Estimated by a model fitted to DFT

Q: What does ML-predicted HSE06 hybrid DFT give for a P_O-Ti_Hf pair in ferroelectric orthorhombic HfO₂?
A: The Eb (isolated defects minus complex) for (P_O-Ti_Hf)[2−] formed from P_O[−] + Ti_Hf[−] is 0.2 eV.